Estimates, from a fitted model

# ML-estimated hardness [GPa]; ML-estimated melting point T_m [kelvin]; ML-estimated formation enthalpy [eV/atom]; ML-estimated Debye temperature Θ_D [kelvins]
C₃Co₇: 9.8 1326 0.09 476
CrGaNiRh: 4.44 1519 -0.35 300
Ti₀.₉₇₅Eu₀.₀₄Se₂: 1.41 1413 -1.24 225
TbO6: 2.62 616 -1.16 245
Ni21Cl25: 1.44 804 -0.76 245
Hf₀.₀₃Nb₀.₉₇RhZr: 5.8 1767 -0.52 271
GdGaGe: 3.50 1453 -0.72 296